amorphous Co81B19 | ML-r²SCAN (remark: a learned potential made the glass) | ρ: 8.4 g/cm³
a-TiO2-B2O3-HfO2 (molar ratio 69.4:15.6:15) | ML-r²SCAN+rVV10 (remark: a learned potential made the glass) | ρ: 4.3 g/cm³
amorphous W40S60 | ML-r²SCAN+rVV10 (remark: a learned potential made the glass) | ρ: 8.5 g/cm³
a-Y2O3-ZrO2 (molar ratio 70.9:29.1) | ML-r²SCAN+rVV10 (remark: a learned potential made the glass) | ρ: 5.2 g/cm³